Values estimated by a neural network (not first-principles results):

Calculations on the (001) surface of Ta8Al9Ge7 [P4mm] with ML-r2SCAN yield a surface energy of 1.4 J/m².